Predictions of a model fitted to DFT for materials that may not exist

compound	symmetry	functional	valence band maximum below the vacuum level [eV]
La2Se2S (010) surface	C2/m, #12	ML-r²SCAN	5.12
Ca2ZnCr2S6 (100) surface	Pnma, #62	ML-r²SCAN	5.12
FrGdCdSe3 (130) surface	Cmcm, #63	ML-r²SCAN+rVV10	4.84
AlSb3O6 (010) surface	Cmc21, #36	ML-r²SCAN	6.30